Estimates, from a fitted model

Columns: ML-estimated elastic constant C11 [GPa]; ML-estimated bulk modulus [GPa]; ML-estimated Debye temperature [K]
Cs2AgLaBr6 is 38.3, 20, 131
V0.2Ni5.8 is 260, 190, 464
Na2.2Ti5.8Fe1.66O16 is 258, 150, 565
K6Li3InSe3S3 is 43.9, 26, 243
NiBrF is 108, 34, 240
Ga2CuO4 is 271, 180, 517
F2 is 6.3, 4.0, 157
B1.1Rh0.9Fe0.1 is 410, 270, 519